Estimates for ideal, clean interfaces

compound  theory  remark  work of separation [J m⁻²]
Nb (110) in contact with calcium hexaboride-structured YB₆ (111)  ML-predicted r²SCAN+rVV10  this method has passed no lab check, and failed one on pairs that react  3.8
P2₁/m Pt₆Si₅ (001)/Fd-3m Ti₂C (100) junction  ML-predicted r²SCAN+rVV10  -  3.5
P4/nmm Ta₂Se (001)/R-3 ZnSnF₆ (11-20) junction  ML-predicted r²SCAN+rVV10  this method failed a lab check: work of separation  0.5
Im-3m V (110)/C2/m CuAl (001) junction  ML-predicted r²SCAN+rVV10  -  4
I4/mmm TiAl₃ (001)/R-3m HgIn (10-14) junction  ML-predicted r²SCAN+rVV10  -  2.1
Cd(0001) on B-ended YB2(0001) (aluminium diboride structure)  ML-predicted r²SCAN+rVV10  this method has passed no lab check, and failed one on pairs that react  2.1
Fm-3m Au (110)/R3m GeTe (11-20) junction  ML-predicted r²SCAN+rVV10  this method failed a lab check: work of separation  1.3
I41/amd WB(001) on Pnma YCuS2(100)  ML-predicted r²SCAN+rVV10  this method failed a lab check: work of separation  1.2
P6₃/mmc GaS (0001)/Immm Li₂PdO₂ (001) junction  ML-predicted r²SCAN+rVV10  -  0.3
Fm-3m DyH2(111) on P6/mmm ScB2(0001)  ML-predicted r²SCAN+rVV10  -  3.2
R-3m SrSn₂As₂ (0001)/Pm-3m ZrRu (110) junction  ML-predicted r²SCAN+rVV10  -  1.9
P6₃/mmc Ta₂AlC (0001)/P6₃/mmc NiSb (10-10) junction  ML-predicted r²SCAN+rVV10  -  3.3
W (110) in contact with C (111) (diamond type)  ML-predicted r²SCAN+rVV10  this method failed its lab check  3
P-3m1 ZrSe₂ (0001)/R-3c Ba₃W₂O₉ (01-12) junction  ML-predicted r²SCAN+rVV10  -  0.3
Fm-3m Pt (100)/I4₁/a CaZnF₄ (001) junction  ML-predicted r²SCAN+rVV10  this method failed a lab check: work of separation  0.5
Sr(001) on Si3N4(0001) (β-silicon nitride structure)  ML-predicted r²SCAN+rVV10  this method failed its lab check  1.8
I4/mmm TaNi2(110) on P6/mmm LaCu2(0001)  ML-predicted r²SCAN+rVV10  -  3.5
Pm-3m ScAl3(110) on Imma NiFe2O4(100) [spinel (110)]  ML-predicted r²SCAN+rVV10  this method failed a lab check: work of separation  2.8
I-43d Cu₁₅Si₄ (110)/Pm-3m Ni₃Si (110) junction  ML-predicted r²SCAN+rVV10  -  4.3
Pm-3m YbPd (110)/I4/mcm Ta₅Si₃ (110) junction  ML-predicted r²SCAN+rVV10  -  3
Ce (001) in contact with ζ-Fe2N-structured Mo₂C (101)  ML-predicted r²SCAN+rVV10  this method has passed no lab check, and failed one on pairs that react  4
Fm-3m Rh₂P (100)/P6/mmm LaZn₅ (0001) junction  ML-predicted r²SCAN+rVV10  -  4.1
I4/mmm TiGa₃ (112)/Pm-3m FeNi₃ (110) junction  ML-predicted r²SCAN+rVV10  -  4.2
P6₃/mcm Nb₅N₆ (0001)/P-3c1 Mg₄Nb₂O₉ (0001) junction  ML-predicted r²SCAN+rVV10  this method failed a lab check: work of separation  3.7